Values estimated by a neural network

Calculations on KLiGe6Bi6Se16 (space group P21) with ML-r2SCAN+rVV10 yield a highest phonon frequency of 290 cm-1.

With ML-r2SCAN+U, we obtain for Ni3Bi2Mo2O11 (space group P4/nmm) a highest phonon frequency of 871 cm-1.